These calculated values have been blurred a little, so none is exact

A vacancy of O next to a vacancy of Zn in InGaZnO4 in P2/m (an ordered alloy) was studied in approximate HSE06 (remark: the host may rearrange around v_Zn(0)), where its pairing energy (positive = bound) for V_{O}[2+] + V_{Zn}[0] → (V_{O}–V_{Zn})[2+] equals 0.89 eV.
Within approximate HSE06, Be on B's site next to interstitial H in h-BN in P63/mmc is found to have a pairing energy (positive = bound) for Be_{B}[1-] + H_{i}[1-] → (Be_{B}–H_{i})[2-] of -0.73 eV.
Within approximate HSE06, a pair made of a substitutional oxygen impurity at the nitrogen site and a substitutional boron impurity at the aluminum site (O_{N}–B_{Al}) in w-AlN is found to have a pairing energy (positive = bound) for B_{Al}[0] + O_{N}[1+] → (B_{Al}–O_{N})[1+] of 0.96 eV.
A pair made of a substitutional iron impurity at the gallium site and a substitutional cadmium impurity at the gallium site (Fe_{Ga}–Cd_{Ga}) in wurtzite GaN was studied in approximate HSE06, where its pairing energy (positive = bound) for Cd_{Ga}[0] + Fe_{Ga}[0] → (Cd_{Ga}–Fe_{Ga})[0] equals 0.48 eV.
A pair made of an oxygen interstitial and a substitutional silicon impurity at the lanthanum site (O_{i}–Si_{La}) in A-La2O3 was studied in approximate HSE06, where its pairing energy (positive = bound) for Si_{La}[1+] + O_{i}[1+] → (Si_{La}–O_{i})[2+] equals 0 eV.
Within approximate HSE06, a pair made of an oxygen interstitial and a substitutional tin impurity at the gallium site (O_{i}–Sn_{Ga}) in β-Ga2O3 is found to have a pairing energy (positive = bound) for EF at the CBM of 0.99 eV.
A pair made of a substitutional magnesium impurity at the aluminum site and a substitutional gallium impurity at the aluminum site (Mg_{Al}–Ga_{Al}) in α-Al2O3 was studied in approximate HSE06, where its pairing energy (positive = bound) for neutral defects equals 0.06 eV.
Within approximate HSE06, N on O's site next to Sr on Zr's site in monoclinic ZrO2 in P21/c is found to have a pairing energy (positive = bound) for EF at the CBM of -0.5 eV.
Within approximate HSE06, a pair made of a substitutional tungsten impurity at the hafnium site and a substitutional lanthanum impurity at the hafnium site (W_{Hf}–La_{Hf}) in monoclinic HfO2 in P2_1/c is found to have a pairing energy (positive = bound) for La_{Hf}[1-] + W_{Hf}[1+] → (La_{Hf}–W_{Hf})[0] of 0.12 eV.
A vacancy of C next to interstitial H in 4H-SiC in P63mc was studied in approximate HSE06, where its pairing energy (positive = bound) for neutral defects equals 2.86 eV.
Within approximate HSE06, a pair made of a hydrogen interstitial and a substitutional carbon impurity at the oxygen site (H_{i}–C_{O}) in c-In2O3 is found to have a pairing energy (positive = bound) for EF at the CBM of 1.05 eV.
Within approximate HSE06, a pair made of sulfur on a lattice site and phosphorus on a lattice site (S_{C}–P_{C}) in diamond (C) is found to have a pairing energy (positive = bound) for P_{C}[1+] + S_{C}[0] → (P_{C}–S_{C})[1+] of -0.52 eV.
A pair made of a hydrogen interstitial and a scandium-site vacancy (H_{i}–V_{Sc}) in bixbyite Sc2O3 was studied in approximate HSE06, where its pairing energy (positive = bound) for V_{Sc}[1-] + H_{i}[1+] → (V_{Sc}–H_{i})[0] equals 2.01 eV.
A pair made of an indium-site vacancy and a substitutional tin impurity at the indium site (V_{In}–Sn_{In}) in CuAu-type InGaAs2 (ordered alloy structure) was studied in approximate HSE06 (remark: Sn_In–v_In can rearrange into a lower defect; v_In can rearrange into a lower defect), where its pairing energy (positive = bound) for Sn_{In}[1+] + V_{In}[1-] → (Sn_{In}–V_{In})[0] equals 0.76 eV.
A pair made of a substitutional carbon impurity at the phosphorus site and a substitutional beryllium impurity at the indium site (C_{P}–Be_{In}) in zinc blende InP in F-43m was studied in approximate HSE06, where its pairing energy (positive = bound) for Be_{In}[1-] + C_{P}[1-] → (Be_{In}–C_{P})[2-] equals -0.78 eV.
Within approximate HSE06, a pair made of a molybdenum-site vacancy and a substitutional tantalum impurity at the molybdenum site (V_{Mo}–Ta_{Mo}) in 2H-MoS2 (remark: Ta_Mo–v_Mo(-3) may not be converged) is found to have a pairing energy (positive = bound) for Ta_{Mo}[1-] + V_{Mo}[2-] → (Ta_{Mo}–V_{Mo})[3-] of -0.78 eV.